Estimated by a model fitted to DFT

Within surrogate r2SCAN+rVV10, Pt(100) (Fm-3m) on top of Y2C(10-14) (R-3m) is found to have an ideal work of separation (W_sep) of 4.4 J/m². Within surrogate r2SCAN+rVV10, P63/mmc Be(10-11) on P4/mbm Nb3Si2(100) is found to have an ideal work of separation (W_sep) of 3.5 J/m². Im-3m W(100) on P63/mmc Nb2GaC(0001) was studied in surrogate r2SCAN+rVV10, where its ideal work of separation (W_sep) equals 5.3 J/m². Within surrogate r2SCAN+rVV10, TiB2(10-12) (P6/mmm) on top of Ba2ZrO4(001) (I4/mmm) (remark: this method failed a lab check: work of separation) is found to have an ideal work of separation (W_sep) of 1.3 J/m².